Approximate values from a learned model for known or invented materials (not simulated directly):

Calculations on monoclinic LiPr2TaO6 (1 0 -1) [No. 14] with ML-DFT (r2SCAN) (remark: 4f levels left out) yield a VBM depth below vacuum of 5.98 eV.
With ML-DFT (r2SCAN), we obtain for Na2Mg2Al(PO4)3 [Iba2] an isotopically pure average lattice thermal conductivity at 300 K (r2SCAN, BTE) of 2.55 W/(m·K).
With ML-DFT (r2SCAN), we obtain for triclinic Na2Sr2Si5O13 (1 1 1) [No. 2] (from the bulk band edges) a VBM depth below vacuum of 6.09 eV.
Calculations on cubic Ca2Rh (1 1 1) [No. 227] with ML-DFT (r2SCAN) yield a surface energy σ of 0.64 J/m2.
With ML-r2SCAN with HSE06 band edges, we obtain for the CaGe/GaN(10-10) interface (remark: this method failed a lab check) a Schottky barrier to the conduction band of 0.86 eV.
With ML-hybrid DFT (HSE06), we obtain for the point defect N_S in monoclinic BaPd2S4 [No. 11] (remark: further charges may be stable) a (-/0) charge transition level above the VBM of 1.71 eV.
Calculations on a GaSb/InAlAs (In content 25%) heterostructure, (001) orientation, at the in-plane lattice constant of GaSb with ML-HSE06 with spin–orbit coupling (remark: this method failed a lab check) yield a VBO (GaSb − In0.25Al0.75As) of 0.74 eV.
With ML-DFT (r2SCAN), we obtain for the point defect V_La^{0} in tetragonal La4Ge2O7Se3 [No. 141] (La-rich) a defect formation enthalpy ΔHf of 9.45 eV.
With ML-r2SCAN+rVV10, we obtain for monoclinic Zn4Ge3Br2 [No. 11] an estimated band gap of 0.42 eV.
Calculations on YPt2CdAg2 [I-42d] with ML-r2SCAN+rVV10 yield a formation energy from the elements of -0.54 eV atom⁻¹.
With ML-DFT (r2SCAN), we obtain for monoclinic KLaPbWO6 (1 3 2) [No. 12] a surface energy σ of 0.46 J/m2.
With ML-DFT (r2SCAN), we obtain for tetragonal BaLaNb2O6 [No. 123] a plasma energy of 4.19 eV.
Calculations on Fm-3m Na2S(110) on P63/mmc InSe(0001) with ML-r2SCAN+rVV10 with HSE06 band edges yield a VBO (Na2S − InSe) of 0.07 eV.
With ML-hybrid DFT (HSE06), we obtain for CaScF5 [Immm] an estimated band gap of 8.97 eV.
With an ML model of a dielectric-dependent hybrid with spin–orbit coupling, we obtain for a β-Al0.5In0.25Ga1.25O3/β-(Al0.375Ga0.625)2O3 heterostructure, (010) orientation, at the in-plane lattice constant of β-Al0.5In0.5GaO3 (remark: this method failed a lab check) a CBO (β-Al0.75Ga1.25O3 − β-Al0.5In0.25Ga1.25O3) of 0.45 eV.
With ML-DFT (r2SCAN), we obtain for orthorhombic Ti19Sn2 [No. 66] a plasma energy of 1.59 eV.
Calculations on the (221) surface of TaNb2B2 [P4/mbm] with ML-DFT (r2SCAN) yield a work function of 4.15 eV.
Calculations on colemanite (CaB3O4(OH)3·H2O) with ML-HSEsol yield an estimated band gap of 7.64 eV.
With an ML model of the study of adsorption in HSE06+D4 (starting from r2SCAN's structures), we obtain for the (010) surface of Be4O(AsO4)2 [P21/c] an E_ads(H) from HSE06+D4 of 0.53 eV.
Calculations on a-Ge35As15P50 (at.%) with ML-r2SCAN+rVV10 (remark: a learned potential made the glass) yield a Young's modulus of 53 GPa.
With ML-r2SCAN+rVV10, we obtain for a-Si12C29O13H46 (at.%, mass density 2.384 g cm⁻³) (remark: a learned potential made the glass) an energy of formation from the elements of -0.48 eV atom⁻¹.
With ML-DFT (r2SCAN), we obtain for monoclinic GeBiSbO6 [No. 11] an effective mass of electrons of 0.62 mₑ.
Calculations on Cr8Al2S [C2/m] with ML-DFT (r2SCAN) yield a formation energy from the elements of -0.13 eV atom⁻¹.
Calculations on P63mc AlN(11-20) on P-3m1 SnSe2(0001) with ML-r2SCAN+rVV10 with HSE06 band edges yield a VBO (AlN − SnSe2) of -0.43 eV.
Calculations on a-(SiO2)0.45(ZrO2)0.3(HfO2)0.25 with ML-r2SCAN+rVV10 (remark: a learned potential made the glass) yield a mass density (ρ) of 4.85 g/cm³.
With ML-DFT (r2SCAN), we obtain for orthorhombic Cs4Zn3F10 [No. 26] (at 300 K) a kL (no isotope scattering) of 0.88 W/(m·K).
With ML-DFT (r2SCAN), we obtain for a-Si0.86Zn0.14O1.353N0.338 (remark: a learned potential made the glass) a form. energy of -2.39 eV atom⁻¹.
Calculations on a SrHfO3/YGa0.25Lu0.75O3 heterostructure, (001) orientation, at the in-plane lattice constant of LaScO3 with an ML model of a dielectric-dependent hybrid with spin–orbit coupling (remark: this method failed a lab check) yield a VBO (SrHfO3 − YGa0.25Lu0.75O3) of -0.94 eV.
With ML-DFT (r2SCAN), we obtain for tetragonal FeAl3 [No. 136] (at 300 K) a kL (no isotope scattering) of 9.5 W/(m·K).
With ML-r2SCAN with HSE06's shift, we obtain for a-Al0.61Zr0.39O1.547N0.099 (remark: a learned potential made the glass; this method failed a lab check) an estimated Eg (Tauc) of 4.73 eV.
Calculations on the point defect V_O^{0} in cubic Mg16OS15 [No. 217] (O-rich) with ML-DFT (r2SCAN) yield a defect formation enthalpy ΔHf of 5.87 eV.
Calculations on (NH4)7SbH4(TeBr6)4 [P-43m] with ML-HSE06+D3 yield an estimated band gap of 2.12 eV.